Surrogate-model predictions

{"compound": "AlAs", "system": "mobile interstitial Co [+1], zinc-blende", "method": "ML-predicted HSE06", "kinetic barrier to long-range diffusion [eV]": 0.68}
{"compound": "3C-SiC", "system": "Si-site N with an adjacent Si vacancy in the -1 charge state", "method": "ML-HSE06", "migration barrier [eV]": 6.24}
{"compound": "Ge", "space_group": "Fd-3m", "system": "Au migration by the interstitial mechanism, diamond-cubic, charge -1", "method": "ML-r2SCAN", "migration enthalpy [eV]": 0.58}
{"compound": "zinc-blende GaP", "system": "Sb atom at an interstitial site in the +1 charge state", "method": "estimated r2SCAN", "migration barrier [eV]": 0.89}
{"compound": "Si", "system": "vacancy-mediated Ca_Si (V_Si partner) with charge +2, diamond-cubic", "method": "estimated r2SCAN", "hopping barrier for long-range diffusion [eV]": 2.05}
{"compound": "Cu2O", "space_group": "Pn-3m", "system": "As migration by the interstitial mechanism, cuprite, charge +3", "method": "ML-predicted HSE06", "migration enthalpy [eV]": 0.89}
{"compound": "bixbyite In2O3", "system": "-1 state of substitutional Nb on the In sublattice diffusing with a In vacancy", "method": "ML-r2SCAN", "rate-limiting migration barrier [eV]": 3.03}
{"compound": "orthorhombic Si2N2O", "system": "Se interstitial, q = -2", "method": "ML-r2SCAN", "migration energy [eV]": 0.89}
{"compound": "BeO", "space_group": "P63mc", "system": "Ge migration by the interstitial mechanism, wurtzite, charge 0", "method": "ML-predicted r2SCAN", "energy barrier for diffusion (excluding formation) [eV]": 0.87}
{"compound": "rock-salt TiN", "system": "P_N–V_N complex", "method": "surrogate r2SCAN", "long-range migration barrier [eV]": 3.93}
{"compound": "SnO2", "space_group": "P42/mnm", "system": "migration of interstitial Br, rutile, charge -1", "method": "surrogate r2SCAN", "activation energy for migration [eV]": 0.42}
{"compound": "Ga2O3", "system": "W_Ga–V_Ga pair with charge 0, β-phase", "method": "ML-estimated r2SCAN", "migration barrier [eV]": 2.93}
{"compound": "HfO2", "space_group": "P21/c", "system": "migration of interstitial scandium, monoclinic, charge +3", "method": "ML-r2SCAN", "kinetic barrier to long-range diffusion [eV]": 2.48}
{"compound": "CdTe", "system": "mobile interstitial Ru in charge state +1, zinc-blende", "method": "ML-estimated HSE06", "migration barrier [eV]": 0.79}
{"compound": "hexagonal La2O3", "system": "P in interstitial configuration in charge state +1", "method": "estimated HSE06", "rate-limiting migration barrier [eV]": 1.29}
{"compound": "BN", "system": "Co on interstitial sites carrying total charge +3, hexagonal", "method": "surrogate r2SCAN", "rate-limiting migration barrier [eV]": 0.71}
{"compound": "orthorhombic YF3", "system": "interstitial As, q = -1", "method": "ML-predicted HSE06", "hopping barrier for long-range diffusion [eV]": 0.58}
{"compound": "TiO2", "space_group": "I41/amd", "system": "Cl_O–V_O pair carrying total charge +1, anatase", "method": "ML-predicted r2SCAN", "kinetic barrier to long-range diffusion [eV]": 2.74}
{"compound": "YOF", "system": "Au_int in charge state +1, rhombohedral", "method": "ML-HSE06", "activation energy for migration [eV]": 1.31}
{"compound": "ZnTe", "system": "N_i^+1, zinc-blende", "method": "estimated HSE06", "long-range migration barrier [eV]": 0.9}
{"compound": "InGaAs2", "system": "B interstitial in the +3 charge state, ordered zinc-blende", "method": "ML-predicted HSE06", "migration barrier [eV]": 1.28}
{"compound": "CaF2", "space_group": "Fm-3m", "system": "interstitial La diffusion, fluorite-type, charge +3", "method": "estimated r2SCAN", "migration barrier [eV]": 3.03}
{"compound": "HfZrO4", "system": "Cr interstitial carrying total charge +2, ordered ferroelectric", "method": "ML-r2SCAN", "hopping barrier for long-range diffusion [eV]": 2.3}
{"compound": "Si3N4", "space_group": "P63/m", "system": "Al atom at an interstitial site carrying total charge -1, β-phase", "method": "ML-estimated HSE06", "diffusion barrier [eV]": 0.57}
{"compound": "GaAs", "space_group": "F-43m", "system": "Cl_As–V_As complex, q = -1, zinc-blende", "method": "ML-predicted r2SCAN", "migration energy [eV]": 2.72}
{"compound": "bixbyite Sc2O3", "system": "Co interstitial in charge state 0", "method": "ML-estimated r2SCAN", "rate-limiting migration barrier [eV]": 0.73}
{"compound": "ZnSe", "space_group": "F-43m", "system": "Pd migration by the interstitial mechanism, zinc-blende, charge 0", "method": "ML-predicted r2SCAN", "migration barrier [eV]": 0.45}
{"compound": "zircon-type ZrSiO4", "system": "interstitial vanadium diffusion, +3 charge state", "method": "estimated r²SCAN", "migration barrier [eV]": 0.63}
{"compound": "Al2O3", "system": "-2 state of Ge interstitial, θ-phase", "method": "estimated HSE06", "rate-limiting migration barrier [eV]": 1.03}
{"compound": "Ir", "space_group": "Fm-3m", "system": "B migration by the interstitial mechanism, fcc", "method": "ML-r2SCAN", "activation energy for migration [eV]": 1.27}
{"compound": "rock-salt TiC", "system": "Pt substituting Ti and migrating via a Ti vacancy", "method": "ML-r2SCAN", "migration barrier [eV]": 5.14}
{"compound": "SnO", "system": "interstitial Mn atoms carrying total charge +1, tetragonal", "method": "estimated r2SCAN", "migration barrier [eV]": 0.7}